Surrogate-model predictions for known or invented materials.

When Ba3AlAs3 in Pnma, orthorhombic is calculated with ML-r²SCAN+rVV10, the Young's modulus is 52 GPa.